These calculated values have been blurred a little, so none is exact

Q: What does approximate HSE06 give for a nearest-neighbor pair of a hydrogen atom at an interstitial site and a Zr_Al substitution in alpha-Al2O3?
A: The transition level above valence band (+2/0) is 4.11 eV.